Machine-learning estimates, not calculations

Within ML-HSE06, Mn on the Ga site next to P at a N site in hexagonal GaN is found to have a binding energy (positive if they attract) (Fermi level at the valence band's top) of 0.68 eV.
Within ML-r2SCAN, F interstitial carrying total charge +1 in Y2O3 (bixbyite) is found to have a migration barrier of 1.92 eV.
The Ge_Zn substitutional defect immediately neighbouring the Cl_Te substitutional defect in zinc-blende ZnTe was studied in ML-HSE06, where its binding energy of the pair in charge state +3 equals -0.67 eV.
Ag on Zn's site next to Mn on Zn's site in wurtzite ZnO in P63mc was studied in estimated HSE06, where its energy gain upon Ag_Zn(0) + Mn_Zn(+1) → Ag_Zn–Mn_Zn(+1) equals 0.43 eV.
Within estimated DFT (r2SCAN), interstitial vanadium diffusion in fluorite-type CaF2 in Fm-3m, #225 (+1 charge state) is found to have a migration barrier of 1.61 eV.
The Al_Si-N_O complex in alpha-quartz SiO2 was studied in estimated HSE06, where its binding energy (positive if they attract) (Fermi level at the conduction band's bottom) equals -1.78 eV.
The 1NN complex of one As atom in place of a host N atom with Na occupying one Al site in wurtzite AlN was studied in surrogate HSE06 (remark: shallow levels aren't counted), where its +2/+1 ionization level above the VBM equals 1.67 eV.
Within estimated HSE06, the Cl_i defect next to a single Cl interstitial in hexagonal La2O3 is found to have a binding energy of the pair in charge state -2 of 0.37 eV.
Diffusing Si interstitials in the +2 charge state in In2O3 (bixbyite) was studied in estimated r2SCAN, where its migration barrier equals 1.53 eV.
A nearest-neighbor pair of a Te atom occupying a Ge site and Be on the Ge site in germanium was studied in estimated HSE06, where its binding energy (positive if they attract) (between neutral defects) equals 2.85 eV.
Within ML-estimated HSE06, one Te atom in place of a host O atom in the first coordination shell of F substituting for O in β-Ga2O3 in C2/m is found to have a binding energy (attraction positive) for F_O(+1) + Te_O(+4) → F_O–Te_O(+5) of -0.87 eV.
Mn substituting for Ga beside a Li_Ga substitution in zinc-blende GaAs in F-43m was studied in surrogate HSE06, where its neutral binding energy equals 0.58 eV.
Within ML-r2SCAN, the interstitial Au atom [+1] in rhombohedral LaAlO3 is found to have an energy barrier for diffusion (excluding formation) of 1.16 eV.
The 0 state of Ni(C) diffusing via V(C) in C (diamond-cubic) was studied in estimated r2SCAN, where its long-range migration barrier equals 7.27 eV.
The Be_Hf-P_Si pair in HfSiO4 in I41/amd was studied in surrogate HSE06, where its binding energy (positive if they attract) (Be_Hf(-2) + P_Si(+1) → Be_Hf–P_Si(-1)) equals 1.13 eV.
Within ML-estimated r2SCAN, the 0 state of Si atom at an interstitial site in ZrO2 in P21/c (monoclinic) is found to have a migration barrier of 2.27 eV.